NbFe2 (P63/mmc) was studied in ML-r²SCAN, where its smallest principal plasma frequency equals 2.63 eV.